Estimates, from a fitted model

Columns: ML-estimated enthalpy of formation [eV/atom]; ML-estimated volume per atom [Å³/atom]
PuS2 is -1.86, 20.7
Mo2UIn is -0.05, 19.31
Th2O3 is -3.73, 15.88
PuIn2 is -0.49, 25.1
lithium lanthanum uranium selenide LiLaUSe5 is -1.63, 24.7
Li3Th5Si8 is -0.64, 21.3
UHfB2O5 is -2.98, 11.74
U-Ni compound UNi is -0.20, 17.63
U-Bi compound UBi3 is -0.32, 29.1